| Compound | Space group | System | Theory | Remark | Result |
|---|---|---|---|---|---|
| CaZrO₃–BiInO₃ heterointerface, coherently strained to (001)-oriented KNbO₃ | - | - | an ML model of a dielectric-dependent hybrid+SOC | this method failed a lab check | conduction-band offset (BiInO₃ minus CaZrO₃) -1.34 eV |
| orthorhombic Al₁₅Co₄Sn₇Au | Fmm2 | - | ML-r2SCAN | - | formation enthalpy -0.12 eV atom⁻¹ |
| cubic FeRuRhGa | F4̄3m | interchange of one Rh atom and one Fe atom, charge: 0 | ML-r2SCAN | - | ΔE for site exchange of a nearby atom pair 0.52 eV |
| R-3m MoB2(01-12) on P21/c La2Si2O7(011) | - | - | ML-r2SCAN+rVV10 | this method failed a lab check | work of interfacial separation 1.33 J/m^2 |
| GaN/a-Zr₀.₆Sc₀.₄O₁.₁N₀.₄₇ interface | - | - | ML-r2SCAN with hybrid band edges | a learned potential made the glass; this method failed a lab check | conduction-band offset ΔEc (Zr₀.₆Sc₀.₄O₁.₁N₀.₄₇ minus GaN) 0.80 eV |
| triclinic C₁₉H₁₁NO₂RuS | P1̄ | - | ML-r2SCAN+rVV10 | - | electron effective mass m* 7.3 m0 |
| WIr3 on GaAs(001) | - | - | ML-r2SCAN with HSE06 band edges | this method failed a lab check | Schottky barrier Φn 0.63 eV |
| NbS4 | C2/c | As on S's site | ML-DD-RSH-CAM | further charges may be stable | charge-state transition level (0/-) referenced to the VBM 0.85 eV |
| Si₁₋ₓGeₓ (x = 0.875)–Sn₁₋ₓGeₓ (x = 0.75) heterointerface, coherently strained to (001)-oriented Si₀.₃₇₅Ge₀.₆₂₅ | - | - | ML-HSE06+SOC | this method failed a lab check | valence-band offset (Si₀.₁₂₅Ge₀.₈₇₅ minus Sn₀.₂₅Ge₀.₇₅) -0.35 eV |
| monoclinic La₄CoNi | P2₁/m | - | ML-r2SCAN | - | bulk modulus B 34.6 GPa |
| tetragonal BaHf₃Ga₃IrRh₃ | P4/nmm | - | ML-r2SCAN+rVV10 | - | free-carrier plasma frequency 3.14 eV |
| H in Cu at 500 K | - | - | ML-r2SCAN | - | ΔG_seg (bulk → GB) -0.22 eV |
| a-W₁₄B₄₃S₄₃ (at.%, 2.293 g/cc) | - | - | ML-r2SCAN+rVV10 | a learned potential made the glass | formation energy relative to the pure elements -0.23 eV atom⁻¹ |
| monoclinic LiCo₇GePdPt₂ | P2/c | - | ML-r2SCAN | - | predicted band gap Eg 0.00 eV |
| orthorhombic ZrO₂ (zirconia) | Pca2₁ | substitutional Nb on the Zr site | ML-HSE06 | further charges may be stable | charge-state transition level (0/-) referenced to the VBM 4.27 eV |
| rhombohedral Fr₃Rb₃Na₆Cr₄H₂₄ | R3̄m | - | ML-r2SCAN | - | effective mass of a hole (m*h) 48 m0 |